Machine-learning estimates, not calculations

* film of hexagonal MoSe<sub>2</sub>(0001) on cubic BaO(100): ML-r2SCAN+rVV10 work of interfacial separation 0.4 J/m²
* film of tetragonal TiGa<sub>3</sub>(112) on L12 NbRh<sub>3</sub>(110): ML-r2SCAN+rVV10 work of interfacial separation 4.1 J/m²
* film of bcc Na(110) on cubic YB<sub>12</sub>(111): ML-r2SCAN+rVV10 work of interfacial separation 1.8 J/m²
* R-3 YI3(0001) on R-3m Bi2Te3(0001): ML-r2SCAN+rVV10 work of interfacial separation 0.2 J/m²